Task: estimate the ML-HSE06 result for KTiIrO4·6H2O (Pmn21).
Answer: estimated band gap 3.57 eV

Q: What does ML-HSE06 give for RbLi2NbS4 (P-421c)?
A: The estimated band gap is 3.23 eV.

Task: estimate the ML-HSE06 result for BaHfCuTe10 (P-1).
Answer: estimated band gap 0.00 eV

Task: estimate the ML-HSE06 result for Ca2PdNi4Sn3 (P-4m2).
Answer: estimated band gap 0.00 eV

Task: estimate the ML-HSE06 result for CrTa2Ag6 (C2/m).
Answer: estimated band gap 0.00 eV

Q: What does ML-HSE06 give for C11H14N2O5 (P21)?
A: The estimated band gap is 4.34 eV.

Q: What does ML-HSE06 give for K2SnF8 (C2/m)?
A: The estimated band gap is 5.68 eV.

Task: estimate the ML-HSE06 result for FrKRb4As2S8 (I-42m).
Answer: estimated band gap 3.23 eV

Q: What does ML-HSEsol give for Tl24MnHg7Br40 (I-4m2)?
A: The estimated band gap is 2.43 eV.

Task: estimate the ML-HSE06 result for Ba2SnRuO6 (P21).
Answer: estimated band gap 1.62 eV

Task: estimate the ML-HSE06 result for PbHfGeO5 (P-1).
Answer: estimated band gap 4.62 eV

Q: What does ML-HSE06 give for Ce2ZrSe6 (P21/m)?
A: The estimated band gap is 0.76 eV.